Surrogate-model predictions

| crystal | functional | remark | work of separation [J m⁻²] |
|---|---|---|---|
| Ag2F(01-11) (P-3m1) grown on ZnTe(110) (F-43m) | ML-predicted r²SCAN+rVV10 | this method failed a lab check: work of separation | 0.9 |
| Al(111) (Fm-3m) grown on Co2Al9(011) (P2_1/c) | ML-predicted r²SCAN+rVV10 | - | 2.2 |
| BaTiO3(100) (P4mm) grown on SrBi2Ta2O9(100) (Cmc2_1) | ML-predicted r²SCAN+rVV10 | - | 1.6 |
| CrB(111) (Cmcm) grown on TaB2(0001) (P6/mmm) | ML-predicted r²SCAN+rVV10 | - | 5.3 |
| R-3m RbSmS2(0001) on I41/amd CaCrO4(100) | ML-predicted r²SCAN+rVV10 | - | 0.3 |
| Hf3Si2(100) (P4/mbm) grown on Nb3Te4(10-10) (P6_3/m) | ML-predicted r²SCAN+rVV10 | - | 2.4 |
| Ibam Ba2ZnBi2(110) on P42/mnm TiO2(110) | ML-predicted r²SCAN+rVV10 | - | 0.8 |
| HfB2(11-20) (P6/mmm) grown on LaNi2(100) (Fd-3m) | ML-predicted r²SCAN+rVV10 | - | 4 |
| R3c BiFeO3(11-20) on Fm-3m SrF2(110) | ML-predicted r²SCAN+rVV10 | - | 1 |
| AuSn4(010) (Ccce) grown on TbAsO4(110) (I4_1/amd) | ML-predicted r²SCAN+rVV10 | this method failed a lab check: work of separation | 0.4 |
| P-3m1 PdTe2(0001) on Pa-3 SrN2O6(111) | ML-predicted r²SCAN+rVV10 | this method failed a lab check: work of separation | 0.2 |
| Na(110) on Y-ended YB2(11−21) (aluminium diboride structure) | ML-predicted r²SCAN+rVV10 | this method has passed no lab check, and failed one on pairs that react | 0.8 |
| WSe2(0001) (P6_3/mmc) grown on Sr2ZnN2(001) (I4/mmm) | ML-predicted r²SCAN+rVV10 | - | 0.5 |
| TiAl(101)/corundum-structured Ga2O3(0001) interface | ML-predicted r²SCAN+rVV10 | this method failed a lab check: a work of adhesion's change between two substrates | 2 |
| LaTaO4(100) (P2_1/c) grown on YTaO4(001) (P2/c) | ML-predicted r²SCAN+rVV10 | - | 1 |
| RbAlF4(001) (P4/mbm) grown on ZnAl2S4(100) (Fd-3m) | ML-predicted r²SCAN+rVV10 | - | 0.2 |